Calculated results with some random noise added

β-Ga2O3 [C2/m], Hf on Ga's site next to Li on Ga's site by approximate HSE06 → binding energy of the complex formed via Hf_Ga(+1) + Li_Ga(0) → Hf_Ga–Li_Ga(+1) -0.09 eV
θ-Al2O3 [C2/m], vacancy of O next to a vacancy of O by approximate HSE06 → E_B (neutral) -0.07 eV
Hf0.5Zr0.5O2 in hafnia's polar orthorhombic form, with Hf and Zr in alternate (001) planes, first-neighbour pair formed by the H interstitial and a single O interstitial by approximate HSE06 (remark: the host may rearrange around O_i(+2)) → binding energy (Fermi level at the host's own trapped hole's level) -0.66 eV